Estimates, from a fitted model

For each compound: ML-estimated index of refraction; ML-estimated zero-frequency dielectric constant; ML-estimated rigidity modulus [GPa]; ML-estimated bandgap [electron volts]; ML-estimated enthalpy of formation [eV/atom]
Zn<sub>0.91</sub>Mg<sub>0.038</sub>Hg<sub>0.002</sub>Sr<sub>0.03</sub>Fe<sub>0.04</sub>Bi<sub>1.99</sub>O<sub>4</sub>: 2.36 26 27.7 2.48 -1.40
K2MgSe2O14H12: 1.49 5.6 12.8 5.53 -1.29
Ni<sub>3</sub>CaRb<sub>4</sub>F<sub>12</sub> [R-3m, rhombohedral]: 1.47 6.3 33.9 5.26 -2.88
NaSbMoS6: 2.81 17 11.9 1.73 -0.56
GaCrF<sub>6</sub>: 1.53 5.8 45.1 4.38 -2.98
Ca2Ba5Si8O22F2: 1.64 8 42.3 7.15 -3.42
MgNa<sub>3</sub>C<sub>2</sub>ClS<sub>6</sub>: 1.86 7.3 10.8 3.68 -0.92
CsC<sub>2</sub>O<sub>2</sub>N<sub>2</sub>H<sub>4</sub>I: 1.69 4.7 6.3 3.39 -0.67
In<sub>0.95</sub>Ga<sub>0.05</sub>As: 3.49 15 29.0 0.45 -0.29
Ti<sub>2</sub>K<sub>2</sub>O<sub>5</sub>: 1.83 11 34.4 3.90 -2.91
PdAlRb<sub>2</sub>F<sub>9</sub>: 1.50 5.0 21.7 2.87 -2.78
SnSe<sub>0.9</sub>I<sub>0.1</sub>: 4.33 48 17.6 0.92 -0.42
Ti<sub>3</sub>Cu<sub>2</sub>Sr<sub>2</sub>O<sub>9</sub>F<sub>28</sub>: 1.54 5.2 10.8 2.96 -2.20
V<sub>4</sub>Ba<sub>7</sub>O<sub>8</sub>F<sub>18</sub>: 1.66 10 24.3 3.57 -3.49
Cs3Au2F9: 1.53 5.1 7.8 3.03 -2.04
Bi<sub>5</sub>Cd<sub>2</sub>BrO<sub>9</sub>: 2.34 24 24.5 2.74 -1.24
Te<sub>0.552</sub>Mg<sub>0.273</sub>Sr<sub>0.0438</sub>Ba<sub>0.1312</sub>F<sub>2</sub>: 1.58 7.6 18.1 4.21 -2.70
Mg<sub>2</sub>Na<sub>2</sub>S<sub>3</sub>O<sub>12</sub>: 1.54 6.6 36.0 7.86 -2.16
Ba<sub>4</sub>YPGe<sub>4</sub>N<sub>8</sub>: 2.52 18 51 2.34 -0.84
HgKCl<sub>3</sub>: 1.73 11 8.5 3.77 -1.40
Rb2Mg2Se3O12: 1.60 6.6 24.8 5.07 -1.65
NH<sub>4</sub>FeCl<sub>3</sub>: 1.71 5.6 12.3 3.48 -0.81
AgTa<sub>3</sub>EuIO<sub>12</sub>: 2.18 29 58 2.83 -2.49
Mg2Cr3Ag2O12: 2.24 9 28.7 1.76 -1.78
CaH<sub>4</sub>SeO<sub>6</sub>: 1.56 6.8 16.9 5.56 -1.48
Rb2TaF7: 1.41 6.2 10.2 7.22 -3.37
Na0.94Li0.06IO4: 1.71 9 14.5 3.55 -0.71
Rb<sub>2</sub>Zn<sub>2</sub>S<sub>3</sub>O<sub>12</sub> [P2<sub>1</sub>3, cubic]: 1.56 6.3 20.8 6.41 -1.85
KPCdO4: 1.64 8 26.9 4.96 -2.32
MgSeO4: 1.66 7.0 45.6 5.28 -1.67
Ca<sub>2</sub>MgP<sub>2</sub>H<sub>4</sub>S<sub>10</sub>: 2.11 9 17.9 3.68 -0.93
InCa<sub>3</sub>N<sub>3</sub>: 2.50 15 46.6 1.59 -0.83